Estimates for ideal, clean interfaces

Within surrogate r2SCAN+rVV10, cuprite Cu₂O(111) with an orthorhombic TcP₃(100) overlayer is found to have a work of separation of 1.8 J/m².